Neural-network predictions for known or invented materials (not calculations):

[ML-r2SCAN] monoclinic Nb2Hf2C3 [C2/m]: elastic constant (C11) = 399 GPa
[ML-r2SCAN] rhombohedral Ba7Hf(AlO3)6 [R-3]: elastic constant (C11) = 146 GPa
[ML-r²SCAN+rVV10] triclinic Sr3Sn2O5S2 [P1]: elastic constant (C11) = 140 GPa
[ML-r2SCAN] orthorhombic ErFeGa [Pnma]: elastic constant (C11) = 140 GPa